Estimates, from a fitted model

For each compound: ML-estimated enthalpy of formation [eV per atom]; ML-estimated volume per atom [Å³]
Na2PuBr6 is -1.78 32.5
Th2ZnN3 (Immm) is -1.49 16.04
AcPuH4 is -0.63 14.73
Ag6 La1 Nb1 O25 U6 is -2.58 14.39
PoF2 is -1.70 17.29
lanthanum thorium iron oxide (La$_{2.98}$Th$_{0.02}$Fe$_5$O$_{12}$) is -2.56 12.93
intermetallic ThIr$_{1.95}$Rh$_{0.05}$ is -0.82 18.60
intermetallic Th$_{0.48}$Zr$_{0.52}$ is -0.09 28.1